Calculated results with some random noise added

| formula | symmetry | case | theory | remark | result |
|---|---|---|---|---|---|
| monoclinic HfO2 | - | In_Hf-Si_Hf complex | approximate HSE06 | some electrons of In_Hf–Si_Hf(-3) may be the host's own; some electrons of Si_Hf(-2) may be the host's own | energy lowering upon pairing, In_Hf(-1) + Si_Hf(-2) → In_Hf–Si_Hf(-3) -0.02 eV |
| 4H-SiC | - | nearest-neighbour pair of interstitial O and substitutional As on the Si site | approximate HSE06 | - | reaction energy gain for As_Si(+1) + O_i(0) → As_Si–O_i(+1) -0.44 eV |
| BN | P63/mmc | interstitial Ru diffusion, hexagonal, charge +1, unpaired electrons: 1 | approximate r2SCAN | If the spin changes on the way, to 3 unpaired electrons, the barrier in r2SCAN could be as low as 1.15 eV; If the spin changes on the way, to 3 unpaired electrons, the barrier in HSE06 could be as low as 1.23 eV | energy barrier for diffusion (excluding formation) (within the (0 0 1) plane) 1.51 eV |
| fluorite CaF2 | - | nearest-neighbor pair of substitutional Y on the Ca sublattice and an O atom occupying a F site | approximate HSE06 | the host may rearrange around O_F–Y_Ca(+2) | depth of the +2/+1 level below the CBM 7.59 eV |
| silicon | - | H_i-N_i complex | approximate HSE06 | - | binding energy with pair and constituents neutral 2.73 eV |
| B1 MgO | - | Ga substituting for Mg beside Ga in place of one Mg atom | approximate HSE06 | - | defect-pair binding energy for Ga_Mg(+1) + Ga_Mg(+1) → Ga_Mg–Ga_Mg(+2) -0.01 eV |
| MoS2 | - | B atom at an interstitial site in the +1 charge state, bulk 2H | approximate r2SCAN | - | kinetic barrier to long-range diffusion (within the (0 0 1) plane) 0.51 eV |
| cubic Y2O3 | Ia-3 | Al at a site normally held by Y with F occupying one O site as its nearest neighbour | approximate HSE06 | - | binding energy of the complex formed via Al_Y(+1) + F_O(+1) → Al_Y–F_O(+2) 0.02 eV |
| SnO | P4/nmm | interstitial Au diffusion, tetragonal, charge +1 | approximate r2SCAN | - | migration enthalpy (within the (0 0 1) plane) 0.63 eV |
| β-Si3N4 | P63/m | O on the N site beside O on the N site | approximate HSE06 | the host may rearrange around O_N(0) | E_B (neutral) 1.87 eV |
| Au | Fm-3m | vacancy-assisted Si on Au sites (with V_Au), fcc | approximate r2SCAN | - | long-range migration barrier (in all three dimensions) 0.19 eV |
| wurtzite GaN | P63mc | complex of an As atom occupying a N site and a Ca atom occupying a Ga site | approximate HSE06 | As_N–Ca_Ga can rearrange into a lower defect | 0/-1 level below the conduction band minimum 1.95 eV |